{"compound": "Sr₃CaZrO₆", "space_group": "No. 167", "system": "at 300 K", "method": "ML-r2SCAN+U", "monoisotopic lattice thermal conductivity [W/(m·K)]": 3.7}
{"compound": "Na2MoO4", "space_group": "Fd-3m", "system": "at 300 K", "method": "ML-DFT (r2SCAN)", "monoisotopic lattice thermal conductivity [W/(m·K)]": 2.94}
{"compound": "Hg2GaTe3Cl", "space_group": "P21", "system": "temperature: 300", "method": "ML-r2SCAN+rVV10", "mean κ_lat at 300 K with no phonon–isotope scattering (r2SCAN phonon BTE) [W/(m·K)]": 0.50}
{"compound": "AgGaSiSe4", "space_group": "I-4", "system": "at 300 K", "method": "ML-r2SCAN+rVV10", "monoisotopic lattice thermal conductivity [W/(m·K)]": 2.21}
{"compound": "Rb₂CeNi₃S₆", "space_group": "No. 69", "method": "ML-r2SCAN+rVV10", "mean κ_lat at 300 K with no phonon–isotope scattering (r2SCAN phonon BTE) [W/(m·K)]": 1.99}
{"compound": "MgBaZn₂O₄", "space_group": "No. 121", "system": "at 300 K", "method": "ML-DFT (r2SCAN)", "monoisotopic lattice thermal conductivity [W/(m·K)]": 5.0}
{"compound": "NbTeI₃", "space_group": "No. 13", "system": "temperature: 300", "method": "ML-r2SCAN+rVV10", "mean κ_lat at 300 K with no phonon–isotope scattering (r2SCAN phonon BTE) [W/(m·K)]": 0.79}
{"compound": "K₂NaRhO₃", "space_group": "No. 67", "system": "at 300 K", "method": "ML-DFT (r2SCAN)", "monoisotopic lattice thermal conductivity [W/(m·K)]": 2.67}